compound; space group; system; functional; remark; result
Sr2PbV2O8; R3m; (11-20) surface; ML-r2SCAN; -; ionization potential 6.61 eV
CuAlZrS4; Imma, no. 74; 300 K; ML-r2SCAN; -; isotopically pure lattice thermal conductivity 3.7 W/(m K)
interface between AlNb and a-ZrO2; -; -; ML-r2SCAN; "a learned potential made the glass; this method failed a lab check"; effective work function 3.75 eV
GaN/a-Zr0.6Si0.4O1.22N0.52 interface; -; -; ML-r²SCAN with hybrid band edges; "a learned potential made the glass; this method failed a lab check"; electron barrier 1.43 eV
Pa5Mn5Be3Zn2O25; P-1, no. 2; -; ML-HSE06; -; predicted band gap 2.66 eV
strontium yttrium tantalate; Fm-3m, no. 225; -; ML-HSE06; -; predicted band gap 5.08 eV
Sc2Ge2O7; Amm2; (001) surface; ML-r²SCAN+U+rVV10; -; ionization potential 7.86 eV
La0.5Bi0.5Lu0.5Y0.5O3/BaZrO3 heterojunction on a (001) SrSnO3 substrate; -; -; an ML model of a dielectric-dependent hybrid with spin–orbit coupling; this method failed a lab check; hole barrier from the first layer into the second 1.34 eV